- R-3c LaCuO3(01-12) on I4/mmm Ca2ZnN2(001): ML-r²SCAN+rVV10 interfacial dipole 4.2 eV
- ZnGeAs2(110)/Ca4Al6O13(100) interface: ML-r²SCAN+rVV10 interfacial dipole 1.6 eV
- Pd(110)/Si(100) interface: ML-r²SCAN+rVV10 interfacial dipole 0.0 eV
- Ca4Bi2O(001)/Cu2CdSiTe4(001) interface: ML-r²SCAN+rVV10 interfacial dipole -0.3 eV
- Cu3TaTe4(110)/CuInS2(110) interface: ML-r²SCAN+rVV10 interfacial dipole -0.6 eV
- CoAl(110)/cubic CdS(110) interface: ML-r²SCAN+rVV10 interfacial dipole 0.6 eV
- VN(100)/CaHI(001) interface: ML-r²SCAN+rVV10 interfacial dipole 0.3 eV
- Ar(100)/Ge2ON2(110) interface: ML-r²SCAN+rVV10 interfacial dipole -0.2 eV